Estimated by a model fitted to DFT

* I4/mcm Ta2B(001) on P-62m TaN(11-20): estimated r²SCAN+rVV10 interface separation energy 4.94 J m⁻²
* Ag(111) on top of TiB2(10-11): estimated r²SCAN+rVV10 interface separation energy 2.15 J m⁻²
* Fm-3m Au(111) on P63/mmc Sc2O2S(0001): estimated r²SCAN+rVV10 (remark: this method failed a lab check: work of separation) interface separation energy 0.65 J m⁻²
* Cmcm CaAg(001) on F-43m InP(110): estimated r²SCAN+rVV10 (remark: this method failed a lab check: work of separation) interface separation energy 1.59 J m⁻²
* I4/m Nb5Te4(110) on Pm-3m RuAl(111): estimated r²SCAN+rVV10 interface separation energy 2.58 J m⁻²
* Hf2Ge(211) on top of K2MgH4(001): estimated r²SCAN+rVV10 (remark: this method failed a lab check: work of separation) interface separation energy 0.7 J m⁻²
* PdTe(10-10) on top of NiWO4(120): estimated r²SCAN+rVV10 (remark: this method failed a lab check: work of separation) interface separation energy 0.49 J m⁻²
* cubic SrZrO3(100) on top of BaO2(001): estimated r²SCAN+rVV10 interface separation energy 0.8 J m⁻²